Pt4Ni5 (I4/mmm) was studied in ML-r2SCAN, where its colour CIELAB (L*) equals 87.1.
Within ML-r2SCAN, Ta3NiAs8 (R-3) is found to have a colour CIELAB (L*) of 76.0.
IrLa2 (P-3m1) was studied in ML-r2SCAN, where its colour CIELAB (L*) equals 70.9.
Within ML-r2SCAN, Rh2LaP (Cmcm) is found to have a colour CIELAB (L*) of 75.5.
Ag2TiMgSc4 (R-3m) was studied in ML-r2SCAN, where its colour CIELAB (L*) equals 76.1.
Within ML-r2SCAN, Ti4VZn5 (Pmmm) is found to have a colour CIELAB (L*) of 77.5.
AlZn3Ca2 (P21/m) was studied in ML-r2SCAN, where its colour CIELAB (L*) equals 84.7.
Within ML-r2SCAN, Hf2MoSn (P4/mmm) is found to have a colour CIELAB (L*) of 77.2.
Within ML-r2SCAN, BiGa4Ag3Ba2 (P-4m2) is found to have a colour CIELAB (L*) of 79.2.
Within ML-r2SCAN, InPd6Mn5 (P2/m) is found to have a colour CIELAB (L*) of 81.0.
Within ML-r2SCAN, Ta5Ge3N (P63/mcm) is found to have a colour CIELAB (L*) of 78.2.
Within ML-r2SCAN, Al2ZnFe2 (R-3m) is found to have a colour CIELAB (L*) of 77.1.
Within ML-r2SCAN, BiAu9Ca2 (R-3m) is found to have a colour CIELAB (L*) of 81.0.
Zr10Bi3Sn3 (P-62m) was studied in ML-r2SCAN, where its colour CIELAB (L*) equals 75.5.
Within ML-r2SCAN, Ga2Pd2Ag (I4/mmm) is found to have a colour CIELAB (L*) of 80.3.
ThPt4Si (P6/mmm) was studied in ML-r2SCAN, where its colour CIELAB (L*) equals 78.8.
Within ML-r2SCAN, Pd2Ga3Sc2Sr8 (Cm) is found to have a colour CIELAB (L*) of 77.2.
Within ML-r2SCAN, La6CuAl (I4/mmm) is found to have a colour CIELAB (L*) of 85.5.
AgYCaP (F-43m) was studied in ML-r2SCAN, where its colour CIELAB (L*) equals 65.8.
Al10ZnFe8Sn (P63mc) was studied in ML-r2SCAN, where its colour CIELAB (L*) equals 76.7.
Within ML-r2SCAN, Au6PdInAlZr (Pmmn) is found to have a colour CIELAB (L*) of 81.3.
Within ML-r2SCAN, GaPt8 (I4/mmm) is found to have a colour CIELAB (L*) of 86.1.
Within ML-r2SCAN, Ti6C5Sb (P-3m1) is found to have a colour CIELAB (L*) of 74.0.
Ag3La5Ba6N4 (Fm-3m) was studied in ML-r2SCAN+rVV10, where its colour CIELAB (L*) equals 65.6.
Within ML-r2SCAN, Au2Pt8Ni (C2/m) is found to have a colour CIELAB (L*) of 87.7.
ZrB2 (P6222) was studied in ML-r2SCAN, where its colour CIELAB (L*) equals 76.2.
PtCa2B2 (C2/m) was studied in ML-r2SCAN, where its colour CIELAB (L*) equals 68.3.
Within ML-r2SCAN, In2IrY8 (C2/m) is found to have a colour CIELAB (L*) of 76.9.
Within ML-r2SCAN, Y8Ge3Se4S (R-3m) is found to have a colour CIELAB (L*) of 63.6.
Mg4BaGe (Pmma) was studied in ML-r2SCAN, where its colour CIELAB (L*) equals 82.4.
W6Ti3LaO26 (R-3m) was studied in ML-r2SCAN+rVV10, where its colour CIELAB (L*) equals 44.2.
Within ML-r2SCAN, AgCu2Sc8Se5 (R-3m) is found to have a colour CIELAB (L*) of 64.5.